Surrogate-model predictions

Formula, Method, Remark, Ideal work of separation [J/m2]
Nb(110) in contact with Co-terminated CoSi(111) (FeSi type), estimated r2SCAN+rVV10, "this method has passed no lab check, and failed one on pairs that react", 4.27